Neural-network predictions for possibly hypothetical materials (not simulated directly).

Calculations on Im-3m Ir3Ge7(100) on P4/nmm SnO(001) with ML-r2SCAN+rVV10 with HSE06 band edges (remark: this method failed a lab check) yield an electron barrier height of -0.1 eV. Calculations on hexagonal TiB2(10-12) deposited on hexagonal LaSeF(10-10) with ML-r2SCAN+rVV10 with HSE06 band edges (remark: this method failed a lab check) yield an electron barrier height of 0.2 eV. Calculations on tetragonal PdHg(110) deposited on monoclinic ZnAs2(100) with ML-r2SCAN+rVV10 with HSE06 band edges (remark: this method failed a lab check) yield an electron barrier height of 0.6 eV. With ML-r2SCAN+rVV10 with HSE06 band edges, we obtain for cubic TiN(100) deposited on tetragonal LaOF(001) (remark: this method failed a lab check) an electron barrier height of 2.2 eV. With ML-r2SCAN+rVV10 with HSE06 band edges, we obtain for Pm-3m CoGa(110) on C2/m As2Te3(100) (remark: this method failed a lab check) an electron barrier height of 0.2 eV. Calculations on cubic TiN(100) deposited on cubic CdS(110) with ML-r2SCAN+rVV10 with HSE06 band edges (remark: this method failed a lab check) yield an electron barrier height of 0.1 eV. With ML-r2SCAN+rVV10 with HSE06 band edges, we obtain for Pnma Fe3C(010) on R-3m Sb2Te3(0001) (remark: this method failed a lab check) an electron barrier height of -0.2 eV. With ML-r2SCAN+rVV10 with HSE06 band edges, we obtain for hexagonal SrAg5(10-10) deposited on cubic BP(110) (remark: this method failed a lab check) an electron barrier height of 1.2 eV. Calculations on Fm-3m Ag(110) on Pbam Bi2Al4O9(100), fit 2 with ML-r2SCAN+rVV10 with HSE06 band edges (remark: this method failed a lab check) yield an electron barrier height of 1.4 eV. Calculations on face-centered cubic Pt(111) deposited on wurtz-stannite AgCd2GaS4(010) with ML-r2SCAN+rVV10 with HSE06 band edges (remark: this method failed a lab check) yield an electron barrier height of 0.9 eV. With ML-r2SCAN+rVV10 with HSE06 band edges, we obtain for P6/mmm YSi2(10-10) on Pnma Ca2Sn(100) (remark: this method failed a lab check) an electron barrier height of 0.5 eV. Calculations on hexagonal Ta2AlC(0001) deposited on trigonal CaMg2N2(0001) with ML-r2SCAN+rVV10 with HSE06 band edges (remark: this method failed a lab check) yield an electron barrier height of 2.2 eV. With ML-r2SCAN+rVV10 with HSE06 band edges, we obtain for face-centered cubic Pd(111) deposited on NaCl-type NaI(100) (remark: this method failed a lab check) an electron barrier height of 1.9 eV. Calculations on monoclinic Ni3Sn4(001) deposited on cubic MgAl2O4(100), coincidence cell 2 with ML-r2SCAN+rVV10 with HSE06 band edges (remark: this method failed a lab check) yield an electron barrier height of 3.3 eV. Calculations on rhombohedral Ti2O3(11-20) deposited on rhombohedral In6WO12(0001) with ML-r2SCAN+rVV10 with HSE06 band edges (remark: this method failed a lab check) yield an electron barrier height of -0.2 eV. With ML-r2SCAN+rVV10 with HSE06 band edges, we obtain for cubic TiC(100) deposited on C54 RuAl2(001) (remark: this method failed a lab check) an electron barrier height of 0.6 eV. With ML-r2SCAN+rVV10 with HSE06 band edges, we obtain for orthorhombic AuSn4(001) deposited on cubic Na2S(111) (remark: this method failed a lab check) an electron barrier height of 1.4 eV. With ML-r2SCAN+rVV10 with HSE06 band edges, we obtain for Pnma FeB(001) on I4/mmm Ba2ZnN2(001) (remark: this method failed a lab check) an electron barrier height of 0.6 eV. With ML-r2SCAN+rVV10 with HSE06 band edges, we obtain for hexagonal MgB2(10-11) deposited on trigonal CaMg2As2(0001) (remark: this method failed a lab check) an electron barrier height of 0.7 eV. Calculations on cubic HfN(100) deposited on cubic ThO2(111) with ML-r2SCAN+rVV10 with HSE06 band edges (remark: this method failed a lab check) yield an electron barrier height of 1.0 eV. Calculations on tetragonal NbP(101) deposited on wolframite-type InNbO4(110) with ML-r2SCAN+rVV10 with HSE06 band edges (remark: this method failed a lab check) yield an electron barrier height of 1.0 eV. With ML-r2SCAN+rVV10 with HSE06 band edges, we obtain for TaN(11-20) [P-62m] deposited on monoclinic Y2SiO5(10-1) (remark: this method failed a lab check) an electron barrier height of 3.4 eV. Calculations on orthorhombic NiSi(001) deposited on hexagonal PbI2(0001) [4H polytype] with ML-r2SCAN+rVV10 with HSE06 band edges (remark: this method failed a lab check) yield an electron barrier height of -0.3 eV. With ML-r2SCAN+rVV10 with HSE06 band edges, we obtain for tetragonal TiGa3(001) deposited on triclinic HfZrO4(101) [baddeleyite (-101)] (remark: this method failed a lab check) an electron barrier height of 1.4 eV.